Throughout this document, values are a machine-learned model's estimates of what the named functional would produce, not calculations or measurements. Some random noise has been added.

For interstitial Pt at the interface that Si(001) forms with Ni4B3 (remark: an idealized interface), the energy of segregation (dopant at the optimal interface site minus dopant in the semiconductor) expected from estimated r2SCAN is -2.9 eV.
With the estimated r2SCAN functional, the segregation energy per dopant atom for the Pd/SiGe(001) interface with the C_i defect (remark: an idealized interface) works out to about -1.57 eV.
Based on estimated r2SCAN, the interface segregation energy (referenced to the dopant inside the semiconductor, negative if the best interface site attracts it) for the NbGe2 (CrSi2 type)/Ge(110) heterointerface hosting an extra vanadium atom between lattice sites (remark: an idealized interface) is estimated at -2.92 eV.
The estimated r2SCAN data give the segregation energy (energy change on moving the dopant from inside the semiconductor to its most stable interface site) for a single Nb interstitial at the TaMoN/Si(001) interface (remark: an idealized interface) as about -3.0 eV.
When an interface between PdGa and Si(111) containing the Ti_i defect (remark: an idealized interface) is treated with estimated r2SCAN, the segregation energy is -1.9 eV.
Method: estimated r2SCAN; property: bulk-to-interface transfer energy (dopant energy at the best interface site minus that in the semiconductor); structure: Sn at a site normally held by Si at the boundary between Si(111) and a film of RhSn (remark: an idealized interface); value: -0.9 eV.
Checked the estimated r2SCAN interface segregation energy (referenced to the dopant inside the semiconductor, negative if the best interface site attracts it) for the LaGe/Si(110) heterointerface hosting the Sc_i defect (remark: an idealized interface) and got about -2.1 eV.
The estimated r2SCAN segregation energy per atom (most stable interface position minus a position inside the semiconductor) for Pt at an interstitial site at an interface site in the Ru2Si (Co2Si type)/Ge(111) stack (remark: an idealized interface) is about -1.6 eV.
Evaluating the bulk-to-interface segregation energy for one Ga atom in place of a host Si atom in the interfacial region of PtGe/Si(111) (remark: an idealized interface) with estimated r2SCAN gives -0.63 eV.
With estimated r2SCAN, the minimum segregation energy (interface minus semiconductor interior, at the most favourable site) for the TiSi2/Ge(110) interface with one vanadium atom in an interstitial position (remark: an idealized interface) is -2.6 eV.
